Rough figures, taken from calculations and perturbed at random

{"formula": "wurtzite AlN", "sg": "P6₃mc", "case": "Y atom occupying an Al lattice site (Y_Al)", "xc": "approximate HSE06", "remark": "at or just beyond a band edge in HSE06", "transition level above valence band (0/-1) [eV]": 5.6}
{"formula": "4H-SiC", "sg": "P6₃mc", "case": "vacant Si site adjacent to an Al atom occupying a Si lattice site (Vac_Si–Al_Si)", "xc": "approximate HSE06", "remark": "Al_Si–v_Si(+1) can rearrange into a lower defect; Al_Si–v_Si(0) can rearrange into a lower defect; Al_Si–v_Si can rearrange into a lower defect; at or just beyond a band edge in HSE06", "transition level above valence band (+1/0) [eV]": -0.14}
{"formula": "bixbyite In2O3", "sg": "Ia-3", "case": "C on O's site next to F on O's site", "xc": "approximate HSE06", "binding energy (positive if they attract) (C_O(+2) + F_O(+1) + 2 e⁻ → C_O–F_O(+1)) [eV]": 0.08}
{"formula": "wurtzite ZnO", "case": "Sn atom occupying a Zn lattice site adjacent to a Sn atom occupying a Zn lattice site (Sn_Zn–Sn_Zn)", "xc": "approximate HSE06", "remark": "at or just beyond a band edge in HSE06", "transition level above valence band (+2/0) [eV]": 2.6}
{"formula": "diamond-cubic Si", "sg": "Fd3̄m", "case": "Vac_Si-mediated C_Si diffusion, 1- charge state, unpaired electrons: 1", "xc": "approximate r2SCAN", "migration barrier (in all three dimensions) [eV]": 2.89}
{"formula": "rock-salt MgO", "sg": "Fm3̄m", "case": "vanadium hopping between interstitial positions, 2+ charge state, unpaired electrons: 3", "xc": "approximate HSE06", "remark": "In r2SCAN a form with the displaced host atom further from the guest, or the host further rearranged, lies up to 0.2 eV below the lowest compact form", "migration barrier (in all three dimensions) [eV]": 1.21}
{"formula": "beta-Ga₂O₃", "case": "vacant O site adjacent to a Zr atom occupying a Ga lattice site (Vac_O–Zr_Ga)", "xc": "approximate HSE06", "binding energy (positive if they attract) (between neutral defects) [eV]": -0.66}
{"formula": "fluorite-type CaF₂", "sg": "Fm3̄m", "case": "Ag hopping between interstitial positions, 1+ charge state", "xc": "approximate r2SCAN", "remark": "r2SCAN's barrier changed by -0.33 eV from the smaller supercell to the larger, so it may not be converged in the cell's size", "migration barrier (in all three dimensions) [eV]": 2.08}
{"formula": "monoclinic ZrO₂", "case": "vacant O site adjacent to a Ga atom occupying a Zr lattice site (Vac_O–Ga_Zr)", "xc": "approximate HSE06", "binding energy (positive if they attract) (Ga_Zr(-1) + v_O(+2) → Ga_Zr–v_O(+1)) [eV]": 1.02}
{"formula": "orthorhombic HfO₂", "sg": "Pca2₁", "case": "N atom occupying an O lattice site adjacent to a N atom occupying an O lattice site (N_O–N_O)", "xc": "approximate HSE06", "binding energy (positive if they attract) (N_O(+1) + N_O(+1) → N_O–N_O(+2)) [eV]": 2.88}
{"formula": "zinc-blende GaSb", "sg": "F4̄3m", "case": "Pt hopping between interstitial positions, neutral charge state", "xc": "approximate HSE06", "migration barrier (in all three dimensions) [eV]": 0.56}
{"formula": "theta-Al2O3", "sg": "C2/m", "case": "vacancy of Al next to interstitial H", "xc": "approximate HSE06", "transition level above valence band (0/-1) [eV]": 1.22}